Estimates from a network trained on simulations for materials that may not exist (not simulated directly):

1. film of orthorhombic Ca2SiO4 (010) on trigonal Mg4Ta2O9 (0001): ML-r2SCAN+rVV10 with HSE06 band edges barrier height for electrons going from the substrate to the film 0.39 eV
2. film of cubic ZnTe (110) on cubic Mg2Ge (111): ML-r2SCAN+rVV10 with HSE06 band edges barrier height for electrons going from the substrate to the film 0.72 eV
3. film of rhombohedral La4Ti3O12 (10-14) on trigonal La2O3 (0001): ML-r2SCAN+rVV10 with HSE06 band edges barrier height for electrons going from the substrate to the film -1.04 eV
4. film of cubic GaSb (110) on cubic ZnSe (100), fit 2: ML-r2SCAN+rVV10 with HSE06 band edges barrier height for electrons going from the substrate to the film -0.33 eV